ML estimates for possibly hypothetical materials (not simulated directly)

formula; symmetry; theory; transverse contraction ratio
CsAs4O6Cl; P21/c; ML-r²SCAN+rVV10; 0.279
Ca2Pd8As; Amm2; ML-DFT-r2SCAN; 0.347
Cu2PtGe; P4/mmm; ML-DFT-r2SCAN; 0.387
Pt3TiSb4; P-43m; ML-r²SCAN+rVV10; 0.368
Sr2CdUO6; P21/c; ML-DFT-r2SCAN; 0.330
Ta3CuSb3Au2; P-6m2; ML-DFT-r2SCAN; 0.365
As2OS2; P21/c; ML-r²SCAN+rVV10; 0.223
Zr3Cu5Al6; Pmmn; ML-DFT-r2SCAN; 0.249
Co3Cr(TaO4)4; Pm; ML-r²SCAN+U; 0.281
Ta4ZrFe3; Pmmm; ML-DFT-r2SCAN; 0.329
LaFeRhAs2; I-4m2; ML-DFT-r2SCAN; 0.366
BaIr2Au; R-3m; ML-DFT-r2SCAN; 0.335
SrWRhSi2; I-4m2; ML-DFT-r2SCAN; 0.261
SrRhIrCa2; P4/nmm; ML-DFT-r2SCAN; 0.321
ZnIn2Se2Te2; C2; ML-r²SCAN+rVV10; 0.275
Fe7Hf12; P-1; ML-DFT-r2SCAN; 0.305
YInTeSe; R3m; ML-DFT-r2SCAN; 0.262
Co5Si3; Cmmm; ML-DFT-r2SCAN; 0.298
Al7CoB24Pd32; Imm2; ML-DFT-r2SCAN; 0.332
ordered BaTe0.5S0.5; R3m; ML-r²SCAN+rVV10; 0.289
MgMn4Ge6; I-42m; ML-DFT-r2SCAN; 0.242
CaFeNb(As2O7)2; P1; ML-r²SCAN+U; 0.269
Ba2AuZnSi2; P-6m2; ML-DFT-r2SCAN; 0.259
CaSn2HfO6; R3; ML-r²SCAN+U; 0.307